Approximate values from a learned model for possibly hypothetical materials (not simulated directly).

crystal	space group	method	wavenumber of the most intense infrared band [cm⁻¹]
monoclinic Cr5 Ni1 O14 Y2	#5	ML-r2SCAN+U and HSE06	494